To the reader: each result here is what a machine-learned model estimates the named functional would give, not a calculation or measurement. Some random noise has been added.

The entry for the defect in germanium made by adding a single Cr interstitial to a vacancy with three As on neighbouring lattice sites records the ML-HSE06 interstitial detachment energy (cost of moving the added interstitial far from the cluster, all species neutral) as 2.9 eV.
For a complex of a single C interstitial and one Cl atom in an interstitial position at nearest-neighbour separation in germanium, the ML-HSE06 neutral complex binding energy is 1.3 eV.
The ML-HSE06 number for the pair binding energy (neutral charge states, negative if unbound) of a single Cd atom replacing Si and Ga substituting for Ge on neighbouring sites in SiGe, ordered as zinc blende (the real alloy is random) is 0.7 eV.
The value we adopt for the ML-HSE06 attachment energy (one extra neutral interstitial joining a neutral cluster, positive if bound) of interstitial Cr added to a vacancy with two C on neighbouring lattice sites in Ge (Fd-3m) is about 4.51 eV.
If you need the overall binding energy for a vacancy decorated with two Se and two Be on adjacent substitutional sites in Ge (Fd-3m) (remark: all defects neutral), ML-HSE06 gives 6.0 eV.
For the Al interstitial bound to a vacancy decorated with four B on adjacent substitutional sites in silicon (remark: all defects neutral), the incremental interstitial binding energy expected from ML-HSE06 is 4.6 eV.
Note that the ML-HSE06 pair stabilization energy (energy saved by combining two neutral defects into a neutral complex) for an interstitial B atom in the first coordination shell of Zn on the Ge sublattice in SiGe (F-43m) is 2.49 eV.
